Estimated by a model fitted to DFT

β-Ga2O3, Ga-vacancy-assisted migration of Ga-site Cu, -4 charge state; surrogate DFT-r2SCAN; migration barrier 1.79 eV
wurtzite GaN, Ta_{i} diffusion, +4 charge state; estimated DFT-HSE06; migration barrier 1.65 eV
Si (Fd-3m), Zr migration by the interstitial mechanism, diamond-cubic, charge +1; ML-predicted DFT-r2SCAN; migration barrier 2.37 eV
Cu2O (Pn-3m), In migration by the interstitial mechanism, cuprite, charge +1; estimated DFT-r2SCAN; migration barrier 0.44 eV
rock-salt MgO, Ge_{i} diffusion, +4 charge state; ML-predicted DFT-HSE06; migration barrier 2.37 eV
zinc-blende CdTe, Te-vacancy-assisted migration of Te-site S, +1 charge state; ML-estimated DFT-r2SCAN; migration barrier 1.41 eV
zinc-blende AlAs, Si_{i} diffusion, +4 charge state; surrogate DFT-HSE06; migration barrier 2.25 eV
hexagonal BN, K_{i} diffusion, +1 charge state; ML-predicted DFT-HSE06; migration barrier 0.31 eV
bixbyite Sc2O3, Ag_{i} diffusion, neutral; ML-estimated DFT-r2SCAN; migration barrier 1.23 eV
corundum Al2O3, O-vacancy-assisted migration of O-site C, +2 charge state; ML-predicted DFT-r2SCAN; migration barrier 2.65 eV
HfSiO4 (I41/amd), W migration by the interstitial mechanism, zircon-type, charge +1; ML-DFT-r2SCAN; migration barrier 0.96 eV
La2O3 (P-3m1), Nb migration by the vacancy mechanism, hexagonal, on La's site, paired with a vacancy of La, charge -3; ML-estimated DFT-HSE06; migration barrier 1.86 eV
SiC (F-43m), In migration by the vacancy mechanism, 3C, on C's site, paired with a vacancy of C, charge +1; surrogate DFT-r2SCAN; migration barrier 6.95 eV
polar orthorhombic HfO2, Fe_{i} diffusion, +3 charge state; surrogate DFT-HSE06; migration barrier 3.06 eV
rhombohedral TaLiO3, Si_{i} diffusion, neutral; estimated DFT-r2SCAN; migration barrier 1.09 eV
zinc-blende ZnS, Ru_{i} diffusion, +1 charge state; ML-DFT-r2SCAN; migration barrier 0.76 eV
rock-salt TaC, Ta-vacancy-assisted migration of Ta-site Ge; surrogate DFT-r2SCAN; migration barrier 4.61 eV
orthorhombic Si2N2O, I_{i} diffusion, +1 charge state; estimated DFT-r2SCAN; migration barrier 0.76 eV
β-Si3N4, Fe_{i} diffusion, +3 charge state; ML-DFT-r2SCAN; migration barrier 0.39 eV
GeO2 (P3121), P migration by the interstitial mechanism, α-quartz, charge +3; estimated DFT-HSE06; migration barrier 1.57 eV
InGaAs2 (P-4m2), B migration by the interstitial mechanism, ordered zinc-blende, charge +3; ML-estimated DFT-HSE06; migration barrier 1.24 eV
zircon-type ZrSiO4, As_{i} diffusion, -1 charge state; ML-DFT-r2SCAN; migration barrier 0.62 eV
diamond-cubic C, Al_{i} diffusion, neutral; surrogate DFT-HSE06; migration barrier 1.84 eV
BeO (P63mc), Bi migration by the interstitial mechanism, wurtzite, charge +5; estimated DFT-r2SCAN; migration barrier 3.76 eV